Learned estimates of DFT results:

Formula & Functional & Remark & Valence offset (film less substrate) [eV] \\
\hline
R-3m LiCoO2(0001) on Cmcm Ta3N5(001) & ML-r2SCAN+rVV10 with HSE06 band edges & - & -1.52 \\
film of TiS$_{2}$(0001) on NaErS$_{2}$(10$\bar{1}$4) & ML-r2SCAN+rVV10 with HSE06 band edges & 4f levels left out & 0.10 \\
film of MnS(100) on TiO$_{2}$(110) (P4$_{2}$/mnm) & ML-r2SCAN+rVV10 with HSE06 band edges & - & 2.33 \\
film of LiCl(100) on Y$_{2}$Ti$_{2}$O$_{7}$(100) & ML-r2SCAN+rVV10 with HSE06 band edges & - & -0.39 \\
P63/mmc BN(0001) on P-3m1 CaMg2Sb2(10-11) & ML-r2SCAN+rVV10 with HSE06 band edges & - & -3.54 \\
film of BeO(10$\bar{1}$0) on La$_{2}$O$_{2}$S(0001) & ML-r2SCAN+rVV10 with HSE06 band edges & - & -1.53 \\
film of AlAs(110) on KBr(110) & ML-r2SCAN+rVV10 with HSE06 band edges & - & 2.67 \\
film of NaHoS$_{2}$(0001) on Ba$_{2}$ZnSb$_{2}$(010) & ML-r2SCAN+rVV10 with HSE06 band edges & 4f levels left out & -2.29 \\
film of LaNbO$_{4}$(010) on Rb$_{2}$PbCl$_{6}$(111) & ML-r2SCAN+rVV10 with HSE06 band edges & - & 0.53 \\
film of TiNb$_{3}$O$_{6}$(10$\bar{1}$1) on Bi$_{2}$Al$_{4}$O$_{9}$(100) & ML-r2SCAN+rVV10 with HSE06 band edges & - & 1.73 \\
film of AgInS$_{2}$(101) on CuInS$_{2}$(110) & ML-r2SCAN+rVV10 with HSE06 band edges & - & -0.35 \\
film of InGaN$_{2}$(010) [wurtzite (10-10)] on Sr$_{3}$SiO$_{5}$(110) & ML-r2SCAN+rVV10 with HSE06 band edges & - & 0.63 \\